Please note that all values here are machine-learned estimates of the indicated method's results, not actual calculations or measurements. Some random noise has been added.

Question: For Mg(0001) on B-ended aluminium diboride-type MgB2(0001) with Zr impurities at 5.3e14 cm⁻² trapped beneath the film (remark: this method has passed no lab check, and failed one on pairs that react), what is the film-substrate work of separation (including relaxation, with the impurity remaining on the surface where it is more stable) in surrogate r2SCAN+rVV10? Answer: about 2.4 J/m2.
Entry for a layer of W(110) on a substrate of MoSi2(101) (molybdenum disilicide structure) with Al at 0.59 monolayer coverage sandwiched between them (remark: this method has passed no lab check, and failed one on pairs that react): surrogate r2SCAN+rVV10 relaxed work of adhesion = 3.41 J/m².
If you need the separation energy per unit area (after relaxation, impurity kept on the side that minimizes the energy) for TiSi(001) (FeB structure) covered first with F at 0.92 monolayer coverage and then with In(101) (remark: not checked against measurements), surrogate r2SCAN gives 0.4 J/m2.
The surrogate r2SCAN data give the interfacial work of separation for the RuAl(110)/Hf-ended SrHfO3(101) (orthorhombic perovskite structure) stack with 6.8e14 atoms/cm² of B between the layers (remark: not checked against measurements) as 1.6 J/m².
For Ru(0001) bonded to α-cristobalite-type SiO2(101) with Al impurities at 6.1e14 cm⁻² in between (remark: not checked against measurements), the relaxed work of separation (impurity left on the energetically preferred surface) expected from surrogate r2SCAN is 0.1 J/m².
The surrogate r2SCAN+rVV10 prediction for the impurity-modified work of separation of the interface between TiAl(101) and Al-ended 211 MAX-type Ti2AlN(0001) containing a sheet density of 7.5e14 C atoms per cm² (remark: this method has passed no lab check, and failed one on pairs that react) is 2.88 J/m².
For K(110) bonded to Hf-ended aluminium diboride-type HfB2(0001) with 1.4e15 atoms/cm² of Si in between (remark: not checked against measurements), surrogate r2SCAN gives the relaxed work of adhesion as 1.0 J/m2.
The predicted relaxed adhesion energy (work per area to split the interface, minimized over which surface keeps the impurity) for the RuAl(110)/MoC(10-10) (tungsten carbide structure) boundary decorated with a sheet density of 5.4e14 O atoms per cm² (remark: this method has passed no lab check, and failed one on pairs that react), using surrogate r2SCAN+rVV10, is 2.1 J/m².
Next is Fe(110) on Sn-ended 211 MAX-type Zr2SnC(0001) with O at an areal density of 8.7 nm^-2 between them (remark: this method has passed no lab check, and failed one on pairs that react), where surrogate r2SCAN+rVV10 puts the work of adhesion (energy per area to part the interface into relaxed surfaces, leaving the impurity where the energy is lower) at 0.85 J/m².
The relaxed work of separation that surrogate r2SCAN+rVV10 assigns to Sr-ended cubic perovskite-type SrMoO3(001) covered first with 10.4 atoms/nm² of Mn and then with Sb(0001) (remark: this method has passed no lab check, and failed one on pairs that react) is 1.1 J/m2.
For V(110) on X1 oxyorthosilicate-type La2SiO5(-101) with 1/4 ML of C trapped beneath the film (remark: this method failed a lab check: a work of adhesion's change between two substrates), we find the surrogate r2SCAN+rVV10 interfacial work of separation to be about 1.9 J/m2.
